The ML-estimated index n of Nd2GaBiO6 is generally given as 2.19.
The ML-estimated hardness H of NiAl3 is close to 562 HV.
"Si0.15Sb0.85","ML-estimated C_44","24.5 GPa"
"GdSn0.98Ge1.02","ML-estimated hardness","1.15 GPa"